Estimates for ideal, clean interfaces

[ML-r2SCAN+rVV10] cubic TaN(100) on Ge2Sb2Te5(0001) (remark: this method failed a lab check: work of separation): work of separation per unit area = 0.84 J m-2
[ML-r2SCAN+rVV10] Ni2Si(101) on ZrSi2(021): work of separation per unit area = 3.4 J m-2
[ML-r2SCAN+rVV10] BaAg5(0001) on SrNb4O6(001): work of separation per unit area = 1.34 J m-2
[ML-r2SCAN+rVV10] HoRh(110) on TmIn3(100): work of separation per unit area = 2.42 J m-2
[ML-r2SCAN+rVV10] Sr(111) on Y2SiO5(001) (X2 oxyorthosilicate structure) (remark: this method failed a lab check: a work of adhesion's change between two substrates): interface separation energy = 1 J m-2
[ML-r2SCAN+rVV10] Ti(0001)/PtCoO2(01−12) (remark: this method has passed no lab check, and failed one on pairs that react): interface separation energy = 5.17 J m-2
[ML-r2SCAN+rVV10] R-3m CdCl2(0001) on P3121 AlAsO4(0001): work of separation per unit area = 0.28 J m-2
[ML-r2SCAN+rVV10] ZrIr3(100) on MgAu(110): work of separation per unit area = 3.31 J m-2